Estimates for ideal, clean interfaces

* film of hexagonal Re(0001) on hexagonal YSF(0001): ML-predicted r2SCAN+rVV10 (remark: this method failed a lab check: work of separation) separation work 0.7 J m-2
* film of orthorhombic BaBr₂(100) on orthorhombic YF₃(010): ML-predicted r2SCAN+rVV10 separation work 0.3 J m-2
* P42/mnm TaO2(100) on R-3c AlF3(10-14): ML-predicted r2SCAN+rVV10 (remark: this method failed a lab check: work of separation) separation work 2 J m-2
* film of rhombohedral LaCuO₃(112̄0) on trigonal Si₃N₄(101̄0): ML-predicted r2SCAN+rVV10 (remark: this method failed a lab check: work of separation) separation work 4 J m-2
* Al(001) on TiAl-ended Ti3AlN(111) (antiperovskite structure): ML-predicted r2SCAN+rVV10 (remark: this method has passed no lab check, and failed one on pairs that react) ideal work of separation (W_sep) 3.2 J m-2
* film of hexagonal Ho(101̄0) on tetragonal HfH₂(112): ML-predicted r2SCAN+rVV10 separation work 2.7 J m-2
* interface between La(001) and ε-TaN-type TaN(101̄1): ML-predicted r2SCAN+rVV10 (remark: this method has passed no lab check, and failed one on pairs that react) ideal work of separation (W_sep) 2.7 J m-2
* film of cubic SrS(100) on cubic C(110): ML-predicted r2SCAN+rVV10 separation work 0.5 J m-2